{"formula": "Nb3In on CdSe(0001)", "xc": "ML-r2SCAN with HSE06 band edges", "remark": "this method failed a lab check", "electron barrier height [eV]": -0.38}
{"formula": "interface between TaRu and AlGaAs2(110)", "xc": "ML-r2SCAN with HSE06 band edges", "remark": "this method failed a lab check", "electron barrier height [eV]": 0.85}
{"formula": "interface between TiIr and InAs(001)", "xc": "ML-r2SCAN with HSE06 band edges", "remark": "this method failed a lab check", "electron barrier height [eV]": -0.45}
{"formula": "interface between PtAl2 and AlN(10-10)", "xc": "ML-r2SCAN with HSE06 band edges", "remark": "this method failed a lab check", "electron barrier height [eV]": 2.83}
{"formula": "interface between Ta3B4 and F-terminated diamond(001)", "xc": "ML-r2SCAN with HSE06 band edges", "remark": "this method failed a lab check", "electron barrier height [eV]": 1.20}
{"formula": "interface between CoSi and 6H-SiC(0001)", "xc": "ML-r2SCAN with HSE06 band edges", "remark": "this method failed a lab check", "electron barrier height [eV]": 1.09}
{"formula": "PdSi on AlGaN2(0001)", "xc": "ML-r2SCAN with HSE06 band edges", "remark": "this method failed a lab check", "electron barrier height [eV]": 1.69}
{"formula": "interface between ZrNi2Ga and ZnO(10-10)", "xc": "ML-r2SCAN with HSE06 band edges", "remark": "this method failed a lab check", "electron barrier height [eV]": -0.29}
{"formula": "interface between ErPt3 and Si(110)", "xc": "ML-r2SCAN with HSE06 band edges", "remark": "this method failed a lab check; 4f levels left out", "electron barrier height [eV]": 0.64}
{"formula": "interface between PdSn3 and 4H-SiC(0001)", "xc": "ML-r2SCAN with HSE06 band edges", "remark": "this method failed a lab check", "electron barrier height [eV]": 1.45}
{"formula": "NbPt2 on InP(001)", "xc": "ML-r2SCAN with HSE06 band edges", "remark": "this method failed a lab check", "electron barrier height [eV]": 0.41}
{"formula": "interface between Pt3Sn and Si(110), with H segregated at the interface", "xc": "ML-r2SCAN with HSE06 band edges", "remark": "this method failed a lab check", "electron barrier height [eV]": 0.67}
{"formula": "interface between TaB and 6H-SiC(000-1)", "xc": "ML-r2SCAN with HSE06 band edges", "remark": "this method failed a lab check", "electron barrier height [eV]": 1.15}
{"formula": "interface between PtIn2 and β-Ga2O3(001)", "xc": "ML-r2SCAN with HSE06 band edges", "remark": "this method failed a lab check", "electron barrier height [eV]": 0.98}
{"formula": "TiCu on Ge(001)", "xc": "ML-r2SCAN with HSE06 band edges", "remark": "this method failed a lab check", "electron barrier height [eV]": 0.45}
{"formula": "interface between PdZn and β-Ga2O3(100)", "xc": "ML-r2SCAN with HSE06 band edges", "remark": "this method failed a lab check", "electron barrier height [eV]": 0.46}
{"formula": "interface between SnP3 and diamond(001)", "xc": "ML-r2SCAN with HSE06 band edges", "remark": "this method failed a lab check", "electron barrier height [eV]": 3.93}
{"formula": "interface between Ti3Ga and InAlP2(001)", "xc": "ML-r2SCAN with HSE06 band edges", "remark": "this method failed a lab check", "electron barrier height [eV]": 0.95}
{"formula": "interface between ReO3 and BeTe(001)", "xc": "ML-r2SCAN with HSE06 band edges", "remark": "this method failed a lab check", "electron barrier height [eV]": 2.45}
{"formula": "Pd5In3 on AlN(0001)", "xc": "ML-r2SCAN with HSE06 band edges", "remark": "this method failed a lab check", "electron barrier height [eV]": 2.65}
{"formula": "WB2 on 3C-SiC(110)", "xc": "ML-r2SCAN with HSE06 band edges", "remark": "this method failed a lab check", "electron barrier height [eV]": 0.66}
{"formula": "interface between Ni2B and GaN(000-1)", "xc": "ML-r2SCAN with HSE06 band edges", "remark": "this method failed a lab check", "electron barrier height [eV]": 0.61}
{"formula": "Au on SiGe(110)", "xc": "ML-r2SCAN with HSE06 band edges", "remark": "this method failed a lab check", "electron barrier height [eV]": 0.82}
{"formula": "interface between Sn4As3 and GaN(000-1)", "xc": "ML-r2SCAN with HSE06 band edges", "remark": "this method failed a lab check", "electron barrier height [eV]": 1.23}